Surrogate-model predictions

film of boron phosphide (110) on barium hydride chloride (001) | ML-predicted r2SCAN+rVV10 | interface separation energy 0.31 J/m2
film of gold (111) on silicon (100) | ML-predicted r2SCAN+rVV10 (remark: this method failed a lab check: work of separation) | interface separation energy 2.44 J/m2